Estimates for ideal, clean interfaces

ML-predicted r2SCAN+rVV10 predicts that HfGe₂(010) on WSi₂(110) has a work of separation per unit area of 3.32 J/m^2.